Machine-learning estimates, not calculations

Crystal	Method	Work per unit area to separate the interface into two free surfaces [J/m^2]
NdCd (100) [Pm$\bar{3}$m] on top of ScNi$_{2}$ (100) [Fd$\bar{3}$m]	ML-estimated r2SCAN+rVV10	3